Surrogate-model predictions

1. Fm-3m Ca(110) on Pm-3m ScF3(100): surrogate r2SCAN+rVV10 (remark: this method failed a lab check: work of separation) work of separation 1 J/m²
2. P-3m1 MgI2(0001) on Fddd RuGa2(010): surrogate r2SCAN+rVV10 work of separation 0.3 J/m²
3. V3Ge(100) (Pm-3n) on TaSi2(10-11) (P6_422): surrogate r2SCAN+rVV10 work of separation 3.9 J/m²
4. Ti(0001) on PdCoO2(01−12) (delafossite structure): surrogate r2SCAN+rVV10 (remark: this method has passed no lab check, and failed one on pairs that react) work of separation 4.9 J/m²
5. Ag(100) (Fm-3m) on Zr(10-11) (P6_3/mmc): surrogate r2SCAN+rVV10 work of separation 2.9 J/m²
6. Fm-3m Au(100) on C2/m TiO(20-1): surrogate r2SCAN+rVV10 work of separation 2.7 J/m²
7. HoHg(111) (Pm-3m) on AlSb(111)A (F-43m): surrogate r2SCAN+rVV10 (remark: this method failed a lab check: work of separation) work of separation 2.1 J/m²
8. I-42d CdSnAs2(110) on Fm-3m GeTe(110): surrogate r2SCAN+rVV10 work of separation 0.8 J/m²
9. MoTe2(001) (P2_1/m) on ScGe(111) (Cmcm): surrogate r2SCAN+rVV10 work of separation 0.7 J/m²
10. YbIn(111) (Pm-3m) on Co(111) (Fm-3m): surrogate r2SCAN+rVV10 work of separation 2.8 J/m²
11. Hf2Ge(112) (I4/mcm) on GdGaO3(110) (Pnma): surrogate r2SCAN+rVV10 (remark: this method failed a lab check: work of separation) work of separation 2.7 J/m²
12. Lu(0001) (P6_3/mmc) on CuAl(001) (C2/m): surrogate r2SCAN+rVV10 work of separation 3.3 J/m²
13. TaN(100) (Fm-3m) on PrMg2(100) (Fd-3m): surrogate r2SCAN+rVV10 work of separation 2.1 J/m²
14. Fddd TiGe2(010) on R-3m PtCoO2(0001): surrogate r2SCAN+rVV10 work of separation 5.2 J/m²
15. TiN(100) (Fm-3m) on Ta2C(01-11) (P-3m1): surrogate r2SCAN+rVV10 work of separation 2.8 J/m²
16. CoSn(10-10) (P6/mmm) on MgAl2C2(10-11) (P-3m1): surrogate r2SCAN+rVV10 (remark: this method failed a lab check: work of separation) work of separation 2 J/m²
17. TmTl(110) (Pm-3m) on Pd3B(001) (Pnma): surrogate r2SCAN+rVV10 work of separation 3.1 J/m²
18. Pm-3m PdCu3(110) on P-6m2 NbN(10-10): surrogate r2SCAN+rVV10 work of separation 2.1 J/m²
19. film of Ag(111) on Mo-terminated Mo3Si(110): surrogate r2SCAN+rVV10 (remark: this method has passed no lab check, and failed one on pairs that react) work of separation 2.7 J/m²
20. Pd3Sn(100) (Pm-3m) on LaInO3(100) (Pnma): surrogate r2SCAN+rVV10 (remark: this method failed a lab check: work of separation) work of separation 1.6 J/m²
21. film of Rh(001) on MgB-terminated MgB2(10−14): surrogate r2SCAN+rVV10 (remark: this method has passed no lab check, and failed one on pairs that react) work of separation 4.1 J/m²
22. film of Fe(110) on NiSi(210): surrogate r2SCAN+rVV10 (remark: this method has passed no lab check, and failed one on pairs that react) work of separation 3.6 J/m²
23. InTe(110) (Fm-3m) on RbLaO2(10-14) (R-3m): surrogate r2SCAN+rVV10 (remark: this method failed a lab check: work of separation) work of separation 0.5 J/m²
24. Zr(0001) on RuB2(110) (ruthenium diboride structure): surrogate r2SCAN+rVV10 (remark: this method has passed no lab check, and failed one on pairs that react) work of separation 5.1 J/m²
25. Fddd TiSi2(010) on P63/mmc TiSe(10-10): surrogate r2SCAN+rVV10 work of separation 1.8 J/m²
26. Pm-3m ZrIr3(110) on Pbam Bi2Al4O9(100): surrogate r2SCAN+rVV10 (remark: this method failed a lab check: work of separation) work of separation 2.1 J/m²
27. film of NiAl(110) on Mo2N(001): surrogate r2SCAN+rVV10 (remark: this method has passed no lab check, and failed one on pairs that react) work of separation 3 J/m²
28. MoO2(100) (P4_2/mnm) on Y3GaO6(110) (Cmc2_1): surrogate r2SCAN+rVV10 (remark: this method failed a lab check: work of separation) work of separation 1 J/m²
29. RbGeI3(100) (Pm-3m) on AcOCl(001) (P4/nmm): surrogate r2SCAN+rVV10 work of separation 0.3 J/m²
30. P4/mmm TiAlN2(001) [rock salt (100)] on R-3m RbLuS2(0001): surrogate r2SCAN+rVV10 (remark: this method failed a lab check: work of separation) work of separation 0.2 J/m²
31. Sr2Nb5O9(001) (P4/mmm) on Zr2Si(001) (I4/mcm): surrogate r2SCAN+rVV10 work of separation 2.8 J/m²
32. P4132 Ta3Al2C(110) on Pm-3m TbZn(110): surrogate r2SCAN+rVV10 work of separation 3.3 J/m²